Machine-learning estimates, not calculations

When O on a lattice site paired with P on a lattice site in Si-I is calculated with ML-predicted hybrid DFT (HSE06) (remark: shallow levels aren't counted), the (0/+) thermodynamic transition level above the valence band edge is 0.73 eV.
We ran ML-hybrid DFT (HSE06) on an In-on-Al substitution paired with a Te-on-O substitution in α-Al₂O₃ (remark: shallow levels aren't counted) and found that its (3+/4+) thermodynamic transition level above the valence band edge is 0.57 eV.